Machine-learning estimates, not calculations

α-Al2O3 (R-3c), Be on Al's site next to Br on O's site / ML-predicted DFT-HSE06 (remark: shallow levels aren't counted) / (+/0) thermodynamic transition level above the valence band edge 1.12 eV
4H-SiC (P63mc), Al on C's site next to Ta on C's site / ML-estimated DFT-HSE06 / binding energy Eb (energy released on pairing) for Al_C^{+} + Ta_C^{+} ⇌ (Al_C–Ta_C)^{2+} 0.63 eV
rutile germania, Ge-site As neighboring Ge-site Ba / surrogate DFT-HSE06 / binding energy Eb (energy released on pairing) for As_Ge^{+} + Ba_Ge^{2-} ⇌ (As_Ge–Ba_Ge)^{-} 1.14 eV
m-hafnia, Hf-site Li neighboring O-site Te / ML-estimated DFT-HSE06 (remark: shallow levels aren't counted) / (3+/+) thermodynamic transition level above the valence band edge 1.74 eV
silicon, Ga substitutional neighboring an interstitial Cl atom / ML-estimated DFT-HSE06 / binding energy Eb (energy released on pairing) for Ga_Si^{-} + Cl_i^{+} ⇌ (Ga_Si–Cl_i)^{0} 0.76 eV
β-silicon nitride, vanadium diffusing interstitially, q = +1 / ML-DFT-r2SCAN / migration barrier 0.61 eV
gallium nitride, N-site Cl neighboring an interstitial Co atom / ML-estimated DFT-HSE06 / binding energy Eb (energy released on pairing) for Cl_N^{0} + Co_i^{+} ⇌ (Cl_N–Co_i)^{+} 0.24 eV
baddeleyite (zirconium dioxide), Zr-site Na neighboring Zr-site Si / surrogate DFT-HSE06 / binding energy Eb (energy released on pairing) for Na_Zr^{-} + Si_Zr^{+} ⇌ (Na_Zr–Si_Zr)^{0} 1.32 eV